{"compound": "rhombohedral Zr24V4Sn6Pd3Pt3", "space_group": "R3", "method": "ML-DFT (r2SCAN)", "E_form [eV/atom]": -0.51}